ML estimates for real and hypothetical materials (not simulated directly)

Formula  Functional  Remark  Conduction-edge offset (insulator relative to the semiconductor) [eV]
amorphous B0.8Ga0.2O1.5 on 4H-SiC  ML-r2SCAN with hybrid band edges  a learned potential made the glass; this method failed a lab check  2.15
a-B2Sr2O5 in contact with 4H-SiC  ML-r2SCAN with hybrid band edges  a learned potential made the glass; this method failed a lab check  0.64
a-Zr0.6Be0.4O1.6 in contact with GaN  ML-r2SCAN with hybrid band edges  a learned potential made the glass; this method failed a lab check  1.66
amorphous Sn0.6Si0.4O1.71N0.19 on 4H-SiC  ML-r2SCAN with hybrid band edges  a learned potential made the glass; this method failed a lab check  -0.80